Approximate values: calculated results with some random noise added.

The value we adopt for the approximate DFT-r2SCAN segregation energy (from the interior of GaSb) of substitutional Mg on the Ga site at the InAs/GaSb(001) interface (1.33×10¹⁴ per cm²) is -0.03 eV.
The conduction offset (film less substrate) obtained with approximate r2SCAN+rVV10 with HSE06 band edges for orthorhombic zinc germanium nitride (010) with a cubic calcium oxide (100) overlayer is 1.9 eV.
The approximate HSE06+SOC number for the electron barrier from the first layer into the second of the GaSb0.625As0.375/GaSb0.4375As0.5625 heterojunction on a (001) InP substrate is about 0.08 eV.
Note on P21/m Zn3Mo2O9(001) on F-43m ZnSe(111)A: conduction offset (film less substrate) with approximate r2SCAN+rVV10 with HSE06 band edges is about 0.29 eV.
In approximate DFT-r2SCAN, the upper bound on the migration barrier (in all three dimensions) associated with Zn hopping between interstitial positions in wurtzite BeO (net charge 0) is about 1.94 eV.
The migration barrier (along [0 1 0]) obtained with approximate DFT-r2SCAN for Ag hopping between interstitial positions in β-Ga2O3 (singly positive) is 0.08 eV.
Within the approximate DFT-HSE06 approximation, the metastable transition level above valence band (+2/+1) for a defect pair of an interstitial H atom and an interstitial H atom in ordered Hf0.5Zr0.5O2 (No. 7, an ordered alloy) takes the value about 4.9 eV.
Result for an AgPb electrode on alumina (remark: a learned potential made the glass), approximate DFT-r2SCAN level, unrelaxed work of separation: about 0.05 J/m².
In approximate DFT-r2SCAN, the unrelaxed work of separation associated with a crystalline Nb3Ru electrode on hafnium oxide (remark: a learned potential made the glass) is about 2.95 J/m².
The approximate r2SCAN+rVV10 with HSE06 band edges prediction for the conduction offset (film less substrate) of orthorhombic bismuth vanadate (010) with a tetragonal Ca2ZnN2(001) overlayer is about 0.6 eV.
Going by approximate HSE06 (Ansatz, on a learned potential's structure, coarse mesh), the segregation energy per defect for a Σ9(114) grain boundary in Cu with substitutional S at the loose site should be 0.38 eV.
